Surrogate-model predictions

Formula & Functional & Remark & Work of separation [J/m2] \\
\hline
CsCl-type VTc(100) on a hexagonal InN(11-20) substrate & ML-estimated r²SCAN+rVV10 & this method failed a lab check: work of separation & 3.65 \\